ML-r2SCAN predicts that Ag₂PtY₈ (C2/m, No. 12) has an estimated band gap of 0.00 eV.
ML-r2SCAN gives Ni₃RaLi₂O₈ (P4₃32, No. 212) an estimated band gap of 1.33 eV.
ML-r2SCAN gives Sc₄GeTe₄ (Ibam, No. 72) an estimated band gap of 0.00 eV.
ML-r2SCAN gives Sn₂LaSr (Pmc2₁, No. 26) an estimated band gap of 0.00 eV.
ML-r2SCAN gives Zn₂IrCa₂ (Immm, No. 71) an estimated band gap of 0.00 eV.
ML-r2SCAN predicts that OsCa₄N₄ (P1̄, No. 2) has an estimated band gap of 0.09 eV.
ML-r2SCAN predicts that IrCr (P4/mmm, No. 123) has an estimated band gap of 0.00 eV.
ML-r2SCAN gives NaTi2N2 (I4/mcm) an estimated band gap of 0.00 eV.
ML-r²SCANh gives ReTa₅La₃Cs₃O₂₁ (P1, No. 1) an estimated band gap of 1.46 eV.
ML-r2SCAN predicts that Ga₂BaH₂ (P3̄m1, No. 164) has an estimated band gap of 0.00 eV.
ML-r²SCAN+U gives Li4Cu3NiO7F (P21/c) an estimated band gap of 0.67 eV.
ML-r²SCAN+rVV10 predicts that CoPdY₂Sb₂ (P3m1, No. 156) has an estimated band gap of 0.00 eV.
ML-r²SCAN+U predicts that CrV₃GdAsO₁₀ (P3̄1c, No. 163) has an estimated band gap of 1.13 eV.
ML-r2SCAN gives Nb₄SiC₂Se (P6̄m2, No. 187) an estimated band gap of 0.00 eV.
ML-r2SCAN predicts that LaLiSb (P4/nmm, No. 129) has an estimated band gap of 0.00 eV.
ML-r2SCAN gives PtAg6Au5 (Immm) an estimated band gap of 0.00 eV.
ML-r²SCAN+rVV10 predicts that GaGeTe4 (I-42m) has an estimated band gap of 0.00 eV.
ML-r²SCAN+rVV10 gives Zn₄Cu₁₅Ge (P4/mmm, No. 123) an estimated band gap of 0.00 eV.
ML-r²SCAN+rVV10 predicts that C₆H₆Ge₄O₄ (P1̄, No. 2) has an estimated band gap of 3.41 eV.
ML-r2SCAN gives CuRbBr₂F (P2₁/m, No. 11) an estimated band gap of 0.74 eV.
ML-r²SCAN+rVV10 gives Ac₂SiSnO₇ (P2, No. 3) an estimated band gap of 3.76 eV.
ML-r²SCAN+rVV10 gives HgSi₂Bi₂ (I4/mmm, No. 139) an estimated band gap of 0.00 eV.
ML-r2SCAN gives Ir₂KSi₂ (I4/mmm, No. 139) an estimated band gap of 0.00 eV.
ML-r2SCAN gives GaMgON (Pca2₁, No. 29) an estimated band gap of 2.67 eV.
ML-r2SCAN predicts that CaMnK₂F₆ (P2₁/c, No. 14) has an estimated band gap of 3.52 eV.
ML-PBEsol gives Cr₂C (P3̄m1, No. 164) an estimated band gap of 0.00 eV.
ML-r2SCAN gives HgV₂Nb₄TiBC₂ (P1, No. 1) an estimated band gap of 0.00 eV.
ML-r2SCAN gives Cu₄Zr₃Hf (Cm, No. 8) an estimated band gap of 0.00 eV.
ML-r²SCAN+U gives CoGaLuY₃O₉ (P1̄, No. 2) an estimated band gap of 2.68 eV.
ML-r2SCAN predicts that PdIn2 (P4/mbm) has an estimated band gap of 0.00 eV.
ML-r2SCAN gives Hf3Al2V5N5 (P31m) an estimated band gap of 0.00 eV.
ML-r2SCAN predicts that In₂Ti₂La₂O (I4/mmm, No. 139) has an estimated band gap of 0.00 eV.